PtInS$_4$ (P3, no. 143) by ML-r²SCAN+rVV10 => predicted bandgap energy 0.0 eV
melt-quenched amorphous (Bi$_2$O$_3$)$_{0.287}$(Al$_2$O$_3$)$_{0.264}$(BaO)$_{0.45}$ by ML-r²SCAN+rVV10 (remark: a learned potential made the glass) => E$_{form}$ -2.5 eV per atom
tetragonal MoO$_2$(100) deposited on tetragonal AgAlTe$_2$(110) by ML-r²SCAN+rVV10 with HSE06 band edges (remark: this method failed a lab check) => barrier height Φ$_{Bn}$ 1.6 eV
rhombohedral RbDyO$_2$(10$\bar{1}$1) grown on orthorhombic Sb$_2$S$_3$(100) by ML-r²SCAN+rVV10 with HSE06 band edges (remark: 4f levels left out) => band offset VBM(RbDyO$_2$) − VBM(Sb$_2$S$_3$) -1.1 eV